formula & space group & functional & static dielectric constant \\
\hline
NiHfO3 & R3c & ML-hybrid DFT (HSE06) & 15.6 \\